These calculated values have been blurred a little, so none is exact

At the approximate HSE06 level, a complex of substitutional Ti on the Al site and one Zr atom in place of a host Al atom at nearest-neighbour separation in wurtzite AlN shows a +2/+1 level below the conduction band minimum of 2.55 eV.
At the approximate HSE06 level, the 1NN complex of P substituting for Si with P at a site normally held by Si in alpha-quartz SiO2 (remark: the host may rearrange around P_Si–P_Si(0)) shows a transition level above valence band (+2/0) of 3.68 eV.
At the approximate HSE06 level, the first-neighbour pair formed by N substituting for C and S substituting for C in 4H-SiC in P63mc shows a binding energy evaluated at the conduction band's bottom of 0.22 eV.
According to approximate HSE06, the nearest-neighbour pair of substitutional N on the O site and the Mo-on-In substitution in bixbyite In2O3 has a binding energy for Mo_In(+2) + N_O(-1) → Mo_In–N_O(+1) of 1.64 eV.